# Machine-learning estimates for known or invented materials

1. Au4 Pd5 V1 (P4/mmm): ML-r²SCAN bulk elastic modulus 168 GPa
2. F1 O2 Sb1 (Cmcm): ML-r²SCAN bulk elastic modulus 93 GPa